Estimates for ideal, clean interfaces

## tetragonal Ba₂PbO₄(001)/stannite Cu₂CdSnTe₄(101)
ML-r²SCAN+rVV10 results
W_sep: 0.73 J m⁻²

## cubic AlP(100)/orthorhombic Y₃GaO₆(110)
ML-r²SCAN+rVV10 results
W_sep: 1.57 J m⁻²